Rough figures, taken from calculations and perturbed at random.

For germanium hopping between interstitial positions in GaAs (F-43m, No. 216, zinc-blende, +2 charge state), the approximate HSE06 hybrid DFT E_m (3D) is about 1.75 eV.
Note that the approximate HSE06 hybrid DFT pairing energy for neutral pair from neutral constituents (positive if bound) for Sn on Ga's site next to Sn on Ga's site in wurtzite GaN (P63mc) is -0.30 eV.
In the case of As_Si at the a-Ti0.50Si0.50/Si contact (sample 17, plane 2, site 4, neighbours: 3 Ti, 3 Si), the ΔSBH for electrons from approximate HSE06 + SOC is about -0.2 eV.
Checked the approximate r2SCAN meta-GGA (0/+1) defect level above the top of the valence band for a gallium atom occupying a silicon lattice site next to a sulfur atom occupying a carbon lattice site (Ga_{Si}–S_{C}) in 4H-SiC and got about 2.52 eV.
Using approximate HSE06 + SOC, we find that the E_seg relative to the bulk for substitutional In on Si site 4 of plane 2, with 4 Si nearest neighbors, in sample 24 of an amorphous Ti0.50Si0.50 contact to Si is -0.81 eV.
Density functional theory with approximate HSE06 hybrid DFT puts the pairing energy for Hf_{Y}^{0} + Hf_{Y}^{0} ⇌ (Hf_{Y}-Hf_{Y})^{0} (positive if bound) for a hafnium atom occupying an yttrium lattice site next to a hafnium atom occupying an yttrium lattice site (Hf_{Y}–Hf_{Y}) in cubic Y2O3 at about 0.18 eV.
Checked the approximate r2SCAN meta-GGA upper bound on the migration barrier in the (0 1 0) plane for argon hopping between interstitial positions in HfO2 (Pca21, No. 29, polar orthorhombic, neutral) and got about 2.54 eV.
The table lists the approximate r2SCAN meta-GGA E_seg (relative to bulk GaAs) for the Al0.5Ga0.5As/GaAs(001) heterojunction with an interfacial Cu interstitial (2D concentration of 0.78×10¹⁴ atoms per cm²) as about -0.11 eV.
The entry for Sn for Si in the film (site 2, with 5 Ti and 2 Si as neighbours) at a contact of amorphous Ti0.50Si0.50 on Si, sample 4 records the approximate r²SCAN (VASP, relaxed, spin orbit: False) E_seg relative to the bulk as -0.34 eV.
Entry for the C-doped W Σ3(112) grain boundary (interstitial site 1, 2-fold supercell): approximate r²SCAN (Ansatz, on a learned potential's structure, grain ang: 15, mesh ang: 42, relaxed ang: 9) average segregation energy per defect = -1.69 eV.
The approximate HSE06 hybrid DFT functional places the E_seg (relative to bulk Si0.5Ge0.5) for interfacial F_i in Si0.5Ge0.5/Ge(001) (2D concentration of 1.55×10¹⁴ atoms per cm²) (remark: the alloy is an ordered stand-in) at about -0.1 eV.
The approximate HSE06 hybrid DFT functional places the pairing energy for neutral pair from neutral constituents (positive if bound) for a germanium atom occupying a silicon lattice site next to a silicon vacancy (Ge_{Si}–V_{Si}) in β-Si3N4 (remark: Ge_Si–v_Si can rearrange into a lower defect; v_Si can rearrange into a lower defect) at 0.2 eV.
For a system consisting of the interface of In0.5Al0.5P on In0.5Ga0.5P(001), the approximate HSE06 hybrid DFT conduction band offset ΔE_c (positive if lower in In0.5Ga0.5P) is about 0.2 eV.
The entry for Re on Mo's site next to a vacancy of S in 2H-MoS2 (P63/mmc) (remark: the donor level of Re_Mo is probably too deep) records the approximate HSE06 hybrid DFT pairing energy for neutral pair from neutral constituents (positive if bound) as about 1.18 eV.
